Learned estimates of DFT results for possibly hypothetical materials (not calculations):

Compound  Symmetry  Theory  Result
monoclinic Ni7Al3  C2/m, #12  ML-DFT-r2SCAN  largest intraband plasma frequency 3.59 eV
monoclinic Cs2Pb(NO3)2Br2  Pm, #6  ML-DFT-r2SCAN  dimensionless Fröhlich hole–phonon coupling constant 8.1
hexagonal Eu2NiSi3  P6/mmm, #191  ML-DFT-r2SCAN  shear-wave speed cs 3.12 km s⁻¹
Sr5Ir2Ag2  Cmce  ML-DFT-r2SCAN  volume per atom 30.3 Å^3/atom